Rough figures, taken from calculations and perturbed at random

Mg on Cu's site next to Zn on Cu's site in Cu2O [Pn-3m] was studied in approximate DFT-HSE06 (remark: the host may rearrange around Mg_Cu–Zn_Cu(0); the host may rearrange around Mg_Cu–Zn_Cu(-1); at or just beyond a band edge in HSE06), where its acceptor level (0/-) above E<sub>v</sub> equals 2.01 eV.
F on O's site next to Ga on Hf's site in HfZrO4 [Pc] (an ordered alloy) was studied in approximate DFT-HSE06 (remark: the host may rearrange around F_O–Ga_Hf(-2); some electrons of Ga_Hf(-3) may be the host's own; the host may rearrange around Ga_Hf(-3)), where its binding energy for Fermi energy at the conduction band edge (positive means attraction) equals 0.52 eV.
Within approximate DFT-HSE06, a carbon antisite on the silicon site paired with substitutional titanium on the silicon site in 4H-SiC is found to have an acceptor level (0/-) above E<sub>v</sub> of 3.21 eV.
Within approximate DFT-r2SCAN, migration of the Ge<sub>In</sub>–v<sub>In</sub> pair in cubic In<sub>2</sub>O<sub>3</sub> [Ia-3] (bixbyite, 2- charge state) is found to have an energy barrier for three-dimensional migration of 2.45 eV.
Within approximate DFT-HSE06, substitutional strontium on the hafnium site paired with a fluorine interstitial in m-HfO<sub>2</sub> (remark: Sr_Hf–F_i(-1) can rearrange into a lower defect; the host may rearrange around Sr_Hf–F_i(-1); Sr_Hf–F_i can rearrange into a lower defect) is found to have a transition level (-/3-) above E<sub>v</sub> of 2.3 eV.
Within approximate DFT-HSE06, an indium-vacancy complex in diamond-cubic Ge is found to have a binding energy for In<sub>Ge</sub><sup>-</sup> + v<sub>Ge</sub><sup>2-</sup> → (In<sub>Ge</sub>–v<sub>Ge</sub>)<sup>3-</sup> (positive means attraction) of 0.79 eV.
Mg on Si's site next to N on O's site in alpha-quartz SiO2 [P3221] was studied in approximate DFT-HSE06 (remark: Mg_Si–N_O can rearrange into a lower defect; the host may rearrange around Mg_Si(0)), where its binding energy for Mg<sub>Si</sub><sup>0</sup> + N<sub>O</sub><sup>+</sup> → (Mg<sub>Si</sub>–N<sub>O</sub>)<sup>+</sup> (positive means attraction) equals 3.62 eV.
Within approximate DFT-HSE06, an oxygen antisite on the nitrogen site paired with a missing nitrogen atom in sinoite (Si<sub>2</sub>N<sub>2</sub>O) is found to have a double acceptor level (-/2-) above E<sub>v</sub> of 5.48 eV.
Substitutional silicon on the zirconium site paired with substitutional titanium on the zirconium site in baddeleyite (ZrO<sub>2</sub>) was studied in approximate DFT-HSE06, where its donor level (+/0) above E<sub>v</sub> equals 1.21 eV.
Within approximate DFT-HSE06, substitutional hafnium on the yttrium site paired with a missing oxygen atom in cubic Y<sub>2</sub>O<sub>3</sub> [Ia-3] is found to have a binding energy for Hf<sub>Y</sub><sup>+</sup> + v<sub>O</sub><sup>+</sup> → (Hf<sub>Y</sub>–v<sub>O</sub>)<sup>2+</sup> (positive means attraction) of -0.17 eV.
Within approximate DFT-HSE06, migration of the Sn<sub>Y</sub>–v<sub>Y</sub> pair in rhombohedral YOF [R-3m] (rhombohedral, 2- charge state) is found to have a 2D migration barrier in the (0 0 1) plane of 2.95 eV.
Si on B's site next to a vacancy of B in h-BN [P63/mmc] was studied in approximate DFT-HSE06 (remark: Si_B–v_B(-3) may not be converged), where its triple acceptor level (2-/3-) above E<sub>v</sub> equals 6.04 eV.